# Approximate values from a learned model for real and hypothetical materials (not simulated directly)

formula	symmetry	case	functional	remark	ionization potential [eV]
MnCaGe(100) surface	Pnma	from the bulk band edges	ML-r²SCAN	-	2.19
Hf$_2$YLa$_4$PoN$_7$(101) surface	Cc	from the bulk band edges	ML-r²SCAN	-	2.90
CdGeSe2	Pmc21	(010) surface, from the bulk band edges	ML-HSE	-	5.46
ordered AlSb$_{0.75}$As$_{0.25}$(201) surface	I-42m	from the bulk band edges	ML-r²SCAN+rVV10	-	5.20
ordered Cd$_{0.5}$Zn$_{0.5}$Se(321) surface	I4/mcm	from the bulk band edges	ML-r²SCAN	-	5.83
WBa$_4$N$_4$Cl$_2$(001) surface	P2$_1$/m	from the bulk band edges	ML-HSE	-	3.34
SrScO$_4$Lu(010) surface	Ccc2	from the bulk band edges	ML-HSE	-	5.67
SrDyAlO4	I4mm	(103) surface, from the bulk band edges	ML-HSE	4f levels left out	6.21
AgSbO$_7$Te$_2$(130) surface	Cmcm	from the bulk band edges	ML-r²SCAN+rVV10	-	5.35
MgSb$_2$(001) surface	P2$_1$/c	from the bulk band edges	ML-r²SCAN	-	4.70
YNaRb$_2$O$_4$(100) surface	P2$_1$/m	from the bulk band edges	ML-r²SCAN+U	-	2.59
AlCo3H24C28N12O4	P21/c	(111) surface, from the bulk band edges	ML-r²SCAN	-	5.78
UPa$_2$K$_3$N$_6$(11-1) surface	C2/m	from the bulk band edges	ML-r²SCAN	-	2.33
Ca$_2$GeO$_4$(010) surface	C222	from the bulk band edges	ML-HSE	-	6.10
PtMoF$_6$(11-20) surface	R-3	from the bulk band edges	ML-HSE	-	7.60
MgNaKGe$_4$O$_{10}$(112) surface	P-1	from the bulk band edges	ML-r²SCAN	-	7.57